Calculated results with some random noise added

{"formula": "polar orthorhombic hafnium(IV) oxide", "sg": "Pca21, No. 29", "case": "tantalum-hydrogen pair (Ta_Hf–H_i)", "xc": "approximate HSE06", "binding energy (positive if they attract) (Ta_Hf(+1) + H_i(-1) → Ta_Hf–H_i(0)) [eV]": 0.18}
{"formula": "α-Al2O3", "sg": "R-3c", "case": "C on Al's site next to C on O's site", "xc": "approximate HSE06", "remark": "the host may rearrange around C_Al–C_O(+4); a level of C_Al–C_O may be missing", "binding energy (positive if they attract) (C_Al(+1) + C_O(+3) → C_Al–C_O(+4)) [eV]": 2.91}
{"formula": "monoclinic ZrO2", "sg": "P21/c", "case": "vacancy of O next to a vacancy of O", "xc": "approximate HSE06", "binding energy (positive if they attract) (v_O(0) + v_O(+1) → v_O–v_O(+1)) [eV]": 0.04}
{"formula": "indium gallium zinc oxide (InGaZnO4)", "sg": "P2/m, No. 10", "case": "aluminum-vacancy pair (Al_Zn–V_Zn), alloy in an ordered configuration", "xc": "approximate HSE06", "remark": "the host may rearrange around Al_Zn–v_Zn(+2); a lower state of Al_Zn–v_Zn(+2) may be missing; the host may rearrange around v_Zn(+1); a lower state of v_Zn(+1) may be missing", "binding energy (positive if they attract) (Al_Zn(+1) + v_Zn(+1) → Al_Zn–v_Zn(+2)) [eV]": 0.05}